Machine-learning estimates, not calculations

ML-predicted r2SCAN+rVV10 predicts that Pmmn TaNi3(100) on I-42d CuBS2(103) (remark: this method failed a lab check: work of separation) has an ideal work of separation of 1.9 J m⁻².

ML-predicted r2SCAN+rVV10 predicts that the WSi2(101) [I4/mmm]/Ti5Te4(110) [I4/m] interface has an ideal work of separation of 1.2 J m⁻².

ML-predicted r2SCAN+rVV10 predicts that the TaB(010) [Cmcm]/Ti2O(01-11) [P-3m1] interface has an ideal work of separation of 4.2 J m⁻².

ML-predicted r2SCAN+rVV10 predicts that Ir(111) on Mo2N(101) (anti-anatase structure) (remark: this method has passed no lab check, and failed one on pairs that react) has an ideal work of separation of 4.1 J m⁻².

ML-predicted r2SCAN+rVV10 predicts that the FeAl6(001) [Cmcm]/Pd(111) [Fm-3m] interface has an ideal work of separation of 4.6 J m⁻².

ML-predicted r2SCAN+rVV10 gives the NbAs(103) [I4_1md]/Ti9Se2(100) [Pbam] interface an ideal work of separation of 3.8 J m⁻².

ML-predicted r2SCAN+rVV10 predicts that Hf(0001) on ZnO(10−10) (wurtzite structure) (remark: this method failed a lab check: a work of adhesion's change between two substrates) has an ideal work of separation of 2.9 J m⁻².

ML-predicted r2SCAN+rVV10 gives the W(100) [Im-3m]/Al(110) [Fm-3m] interface an ideal work of separation of 4.9 J m⁻².

ML-predicted r2SCAN+rVV10 gives the MnIr(101) [P4/mmm]/MgV2O6(001) [C2/m] interface (remark: this method failed a lab check: work of separation) an ideal work of separation of 1.3 J m⁻².

ML-predicted r2SCAN+rVV10 gives the NiF2(110) [P4_2/mnm]/ZrS3(001) [P2_1/m] interface an ideal work of separation of 0.2 J m⁻².

ML-predicted r2SCAN+rVV10 predicts that P63/mmc Co(0001) on C2/m CuAl(10-1) has an ideal work of separation of 3.3 J m⁻².

ML-predicted r2SCAN+rVV10 gives the HoRh(110) [Pm-3m]/HfSi(001) [Pnma] interface an ideal work of separation of 2.9 J m⁻².

ML-predicted r2SCAN+rVV10 gives CuAu(101) bonded to HfSiO4(101) (remark: this method failed a lab check: a work of adhesion's change between two substrates) an ideal work of separation of 1 J m⁻².

ML-predicted r2SCAN+rVV10 predicts that the PbSe(110) [Fm-3m]/Zn2SnO4(101) [Imma] [spinel (111)] interface has an ideal work of separation of 1.1 J m⁻².

ML-predicted r2SCAN+rVV10 predicts that Ru(0001) bonded to Sn-ended SrSnO3(010) (remark: this method failed a lab check: a work of adhesion's change between two substrates) has an ideal work of separation of 2.3 J m⁻².

ML-predicted r2SCAN+rVV10 gives the TiAl(001) [P4/mmm]/V3Si(110) [Pm-3n] interface an ideal work of separation of 4.4 J m⁻².